Estimates for ideal, clean interfaces

* cubic GaAs(110)/cubic ZnGa2O4(110) interface: surrogate r²SCAN+rVV10 interfacial work of separation 1.19 J/m^2